Estimates from a network trained on simulations

When Hf<sub>3</sub>Al<sub>6</sub>Co<sub>2</sub>Cu<sub>6</sub>Ni<sub>10</sub> (Pmmn) is calculated with ML-r²SCAN, the P-wave velocity V<sub>P</sub> is 5.61 km s⁻¹.
When RbSc<sub>12</sub>InBi<sub>2</sub> (P2/c) is calculated with ML-r²SCAN, the ρ<sub>0λ</sub> product is 51.8 ×10⁻¹⁶ Ω m².
We ran ML-r²SCAN+rVV10 shifted to the HSE06 gap on C20H34N4O18U2 (P-1) and found that its optical absorption edge at 10 μm⁻¹ (direct transitions only) is 4.35 eV.
When MgScGa<sub>3</sub>CoRh<sub>2</sub> (R3m) is calculated with ML-r²SCAN, the K/μ is 2.30.
When a H substitutional on Cd in Ag<sub>2</sub>CdSiTeSe<sub>3</sub> (Cm) (under the most favorable growth conditions for the defect) is calculated with ML-r²SCAN+rVV10 with HSE06 band edges (remark: further charges may be stable), the energy of formation for net charge 0 with the electron chemical potential at the VBM is 1.57 eV.
We ran ML-r²SCAN shifted to the HSE06 gap on PdCaO<sub>2</sub> (Pnma) and found that its refractive index n (λ = 589 nm) is 2.52.
We ran ML-r²SCAN on FeSn<sub>4</sub>P<sub>4</sub> (P1) (for T = 300 K) and found that its lattice heat diffusivity is 8.3 mm²/s.
When LaSc(SbO<sub>4</sub>)<sub>2</sub> (P-3m1) is calculated with ML-r²SCAN + SOC, the r2SCAN band gap with spin-orbit coupling is 3.56 eV.